Estimated by a model fitted to DFT

{"compound": "wurtzite GaN", "system": "As atom occupying a N site next to substitutional Na on the Ga sublattice", "method": "ML-predicted HSE06", "binding energy (positive if they attract) (Fermi level at mid-gap) [eV]": 0.38}
{"compound": "monoclinic HfO2", "space_group": "P21/c", "system": "nearest-neighbor pair of titanium in place of one hafnium atom and rhenium at a hafnium site", "method": "estimated HSE06", "stabilization energy of the pair in Re_Hf(+1) + Ti_Hf(0) → Re_Hf–Ti_Hf(+1) [eV]": 0.07}
{"compound": "α-Al2O3", "system": "P on O's site next to Si on Al's site", "method": "estimated HSE06", "neutral complex dissociation energy [eV]": 5.2}
{"compound": "h-BN", "system": "C_N-Sc_B pair", "method": "estimated HSE06", "binding energy in the neutral charge state [eV]": 0.22}
{"compound": "orthorhombic Si2N2O", "system": "complex of O substituting for N and one B atom in place of a host Si atom at nearest-neighbour separation", "method": "surrogate HSE06", "binding energy (positive if they attract) (between neutral defects) [eV]": 5.95}
{"compound": "zinc-blende InP", "system": "substitutional boron on the indium sublattice next to a Na_i interstitial", "method": "ML-predicted HSE06", "binding energy at E_F = the valence band's top [eV]": 0.01}
{"compound": "4H-SiC", "system": "complex of substitutional Ba on the C sublattice and C in place of one Si atom", "method": "ML-estimated HSE06", "binding energy (positive if they attract) (Fermi level at the valence band's top) [eV]": 2.69}
{"compound": "tetragonal SrTiO3", "system": "P on Ti's site next to W on Ti's site", "method": "estimated HSE06", "pair binding energy at total charge 0 [eV]": 0.01}
{"compound": "cubic BAs", "space_group": "F-43m", "system": "N on As's site next to interstitial H", "method": "ML-predicted HSE06", "binding energy at E_F = mid-gap [eV]": 1.83}
{"compound": "monoclinic ZrO2", "system": "interstitial F atom adjacent to the O interstitial", "method": "estimated HSE06", "binding energy (positive if they attract) (F_i(-1) + O_i(-2) → F_i–O_i(-3)) [eV]": 0.08}
{"compound": "wurtzite BeO", "system": "nearest-neighbor pair of Si on the Be site and substitutional F on the O sublattice", "method": "estimated HSE06", "binding energy (positive if they attract) (Fermi level at mid-gap) [eV]": -1.81}
{"compound": "InGaZnO4", "space_group": "P2/m", "system": "Sn on Ga's site next to Ti on Ga's site, an ordered alloy", "method": "estimated HSE06", "binding energy (positive if they attract) (between neutral defects) [eV]": -0.29}
{"compound": "B1 MgO", "system": "nearest-neighbor pair of beryllium replacing a magnesium atom and aluminum at a magnesium site", "method": "surrogate HSE06", "binding energy of the +1 complex [eV]": 0.16}
{"compound": "germanium", "system": "nearest-neighbor pair of a N interstitial and S on the Ge site", "method": "ML-HSE06", "binding energy (positive if they attract) (Fermi level at the conduction band's bottom) [eV]": 1.22}
{"compound": "cubic CaF2", "system": "complex of Y replacing a Ca atom and interstitial Li", "method": "ML-predicted HSE06", "E_B (neutral) [eV]": 1.45}
{"compound": "bixbyite Y2O3", "system": "nearest-neighbour configuration of the N-on-O substitution and the Na_Y substitutional defect", "method": "estimated HSE06", "reaction energy gain for N_O(0) + Na_Y(-2) → N_O–Na_Y(-2) [eV]": 0.2}
{"compound": "cubic diamond (C)", "system": "complex of Ge at a C site and a Mn interstitial", "method": "ML-estimated HSE06", "complex binding energy, Ge_C(0) + Mn_i(+2) → Ge_C–Mn_i(+2) [eV]": 0.3}
{"compound": "β-Si3N4", "system": "Mn on Si's site next to O on N's site", "method": "ML-HSE06", "association energy for Mn_Si(+1) + O_N(+1) → Mn_Si–O_N(+2) [eV]": -0.54}
{"compound": "zinc-blende GaAs", "system": "N-on-As substitution and the Li_Ga substitutional defect side by side", "method": "surrogate HSE06", "energy lowering upon pairing, Li_Ga(0) + N_As(0) → Li_Ga–N_As(0) [eV]": 0.67}
{"compound": "diamond cubic Si", "space_group": "Fd-3m", "system": "Sc on Si's site next to interstitial Si", "method": "surrogate HSE06", "reaction energy gain for Sc_Si(-1) + Si_i(+2) → Sc_Si–Si_i(+1) [eV]": 1.98}
{"compound": "zinc-blende SiGe", "system": "complex of beryllium in place of one germanium atom and an extra, interstitial manganese atom, an ordered alloy", "method": "ML-estimated HSE06", "reaction energy gain for Be_Ge(-2) + Mn_i(+1) → Be_Ge–Mn_i(-1) [eV]": 1.1}
{"compound": "CuAu-I ordered InGaAs2", "space_group": "P-4m2", "system": "Li on the In sublattice paired with a single Ta atom replacing In at nearest-neighbour distance, an ordered alloy", "method": "estimated HSE06", "charge-conserving binding energy for Li_In(-2) + Ta_In(+2) → Li_In–Ta_In(0) [eV]": 1.06}
{"compound": "zinc-blende AlAs", "space_group": "F-43m", "system": "F_As-V_As pair", "method": "ML-estimated HSE06", "binding energy when E_F lies at the conduction band's bottom [eV]": 0.51}
{"compound": "α-quartz SiO2", "system": "As_Si-Be_Si complex", "method": "ML-predicted HSE06", "binding energy associated with As_Si(+1) + Be_Si(-2) → As_Si–Be_Si(-1) [eV]": 2.58}